Output of a DFT surrogate for possibly hypothetical materials.

Na2MnS3 (Pnma), (101) surface, from the bulk band edges; ML-r2SCAN+rVV10; E_vac − E_VBM 4.6 eV